Regarding LiBi0.2B0.8O2, its ML-estimated band-gap energy is 3.99 eV.
props['Bi2Te0.95S2.05']['ML-estimated fundamental band gap'] = '0.46 eV'